Surrogate-model predictions.

* Rb3K3SrBr8 [R-3m]: ML-r²SCAN+rVV10 shifted to the HSE06 gap Abbe number 39
* SrGeF6 [R-3m, #166]: ML-r²SCAN shifted to the HSE06 gap Abbe number 111
* KCrCoBr6 [C2, #5]: ML-r²SCAN+U+rVV10 shifted to the HSE06 gap Abbe number 16
* K4CdGaH8 [C2, #5]: ML-r²SCAN shifted to the HSE06 gap Abbe number 14